RbPd3F8 (space group C2/m) by ML-DFT-r2SCAN → electron band mass 5 m_e